Formula  Theory  Remark  Electron tunneling barrier [eV]
single-layer WS2 with an a-Hf0.6Er0.4O1.6N0.4 overlayer  ML-r2SCAN with hybrid band edges  a learned potential made the glass; this method failed a lab check; 4f levels left out  2.23
amorphous Ga0.7Mg0.3O1.16N0.13 on InGaP2  ML-r2SCAN with hybrid band edges  a learned potential made the glass; this method failed a lab check  0.29
InGaAs2 with an a-Er2Si2O7 overlayer  ML-r2SCAN with hybrid band edges  a learned potential made the glass; this method failed a lab check; 4f levels left out  3.59
GaN with an a-Zn2Y2O5 overlayer  ML-r2SCAN with hybrid band edges  a learned potential made the glass; this method failed a lab check  0.37